Surrogate-model predictions

- wurtzite GaN (P63mc), C on Ga's site next to interstitial F: surrogate HSE06 Eb for (C_{Ga}–F_{i})^+ formed from C_{Ga}^+ + F_{i}^0 (energy cost of separating the pair) 1.74 eV
- wurtzite AlN (P63mc), Si–Mn defect pair (Si_{Al}–Mn_{i}): ML-estimated HSE06 Eb for (Si_{Al}–Mn_{i})^3+ formed from Si_{Al}^+ + Mn_{i}^2+ (energy cost of separating the pair) -1.11 eV